Within ML-r²SCAN+rVV10 with HSE06 band edges, α-BaCu2S2 (001) covered by hexagonal C (0001) (remark: this method failed a lab check) is found to have an electron injection barrier of 1.44 eV.
Within ML-r²SCAN+rVV10 with HSE06 band edges, monolayer ZrSe2 on Ir(111) (remark: this method failed a lab check) is found to have an electron injection barrier of 0.47 eV.
The (10-11) surface of CoIr2 (P6_3/mmc) was studied in ML-LDA, where its work function φ equals 5.48 eV.
Within ML-r²SCAN+rVV10 with HSE06 band edges, P63/mmc Be(0001) on Pnma GeSe(100) (remark: this method failed a lab check) is found to have an electron injection barrier of 0.87 eV.
1L-HfSe2 contacted by TiN (100) was studied in ML-r²SCAN+rVV10, where its unrelaxed work of separation W_sep equals 0.90 J/m².
Within ML-r²SCAN, Cs6CdCl8 (Fm-3m) is found to have a κL (avg., isotopically pure, 300 K, r2SCAN-BTE) of 0.57 W/(m K).
Within an ML model of a dielectric-dependent hybrid + spin-orbit coupling, β-Al0.75Ga1.25O3/β-Al1.5In0.25Ga0.25O3 on β-Al1.5In0.5O3(010) (remark: this method failed a lab check) is found to have a conduction band lineup (β-Al1.5In0.25Ga0.25O3 measured from β-Al0.75Ga1.25O3) of 0.18 eV.
La10Y6As17P2 (P63/mmc) was studied in ML-r²SCAN+rVV10, where its plasma frequency ωp equals 2.60 eV.
Ca3GaN3 (Cmce) was studied in ML-HSE06, where its predicted VBM–CBM gap equals 2.35 eV.
the junction between Sr0.5Pb0.5HfO3 and Sr0.5Pb0.5TiO3, (001) orientation, at the in-plane lattice constant of BaSnO3 was studied in an ML model of a dielectric-dependent hybrid + spin-orbit coupling (remark: this method failed a lab check), where its valence band lineup (Sr0.5Pb0.5HfO3 measured from Sr0.5Pb0.5TiO3) equals -0.10 eV.
Within ML-r²SCAN, PdVO4 (I4_1md) is found to have a predicted VBM–CBM gap of 0.08 eV.
R-3m Sb2Te2Se(0001) on Fm-3m PbTe(100) was studied in ML-r²SCAN+rVV10 (remark: this method failed a lab check), where its ideal work of separation (W_sep) equals 0.36 J/m².
GdNbO4 (I41/a) was studied in ML-r²SCAN, where its hole effective mass mh* equals 2.90 mₑ.
KYZnBr6 (P-31c) was studied in ML-r²SCAN+rVV10, where its conduction-band effective mass equals 1.06 mₑ.
Within ML-r²SCAN, EuY2Sc3Ni3O12 (Pnma) is found to have a predicted VBM–CBM gap of 0.14 eV.
Within ML-HSE06 + spin-orbit coupling, Si0.375Ge0.59375Sn0.03125/Al0.1875Ga0.8125As on Si0.5Ge0.5(001) (remark: this method failed a lab check) is found to have a valence band lineup (Si0.375Ge0.59375Sn0.03125 measured from Al0.1875Ga0.8125As) of 0.38 eV.